Predictions of a model fitted to DFT for possibly hypothetical materials (not first-principles results)

| formula | symmetry | system | method | remark | result |
|---|---|---|---|---|---|
| a-Se-As-Te-Sb (31 at.% As, 22 at.% Te and 7 at.% Sb, balance Se) | - | - | an ML model of a learned potential | - | mass density 4.8 g cm⁻³ |
| CsLa2Er2TeO8 | P-1 | - | ML-r2SCAN+U+rVV10 | - | G 31 GPa |
| Ga6NbTi | P4/mmm | (103)-oriented surface | ML-DFT-r2SCAN | - | work function φ 4.2 eV |
| CH5B9Cl5Cs | P4/nmm | (101)-oriented surface, from the bulk band edges | ML-DFT-HSE06 | - | IP 7.5 eV |
| amorphous silicon aluminum titanium oxide (Al/(Si+Al+Ti) = 0.42, Ti/(Si+Al+Ti) = 0.12) | - | - | ML-DFT-HSE06 | a learned potential made the glass | predicted band gap including tail states 4.5 eV |
| Ag4P2S7 | C2/c | Sr-on-Ag substitution, defect formation energy minimized over growth conditions | ML-r2SCAN with HSE06 band edges | further charges may be stable | defect formation energy E^f for a mid-gap Fermi level 1.5 eV |
| Er2Ta2Ni2Pb | R3 | - | ML-DFT-r2SCAN | - | E_form -0.2 eV atom⁻¹ |
| AlP/In0.0625Ga0.9375P on GaAs(110) | - | - | ML-HSE06 + SOC | this method failed a lab check | conduction band offset of In0.0625Ga0.9375P with respect to AlP 0.3 eV |